formula; symmetry; system; theory; result
hexagonal YAl2In; #194; -; ML-DFT (r2SCAN); formation energy -0.41 eV per atom
Mg2GdO4; Pbam; neutral Mg vacancy, Mg-rich; ML-DFT (r2SCAN); formation energy 8.08 eV
tetragonal Tl4Zn3In11; #115; -; ML-DFT (r2SCAN); formation energy 0.04 eV per atom
cubic Ca3MgAl (221); #221; -; ML-DFT (r2SCAN); surface energy 0.67 J/m²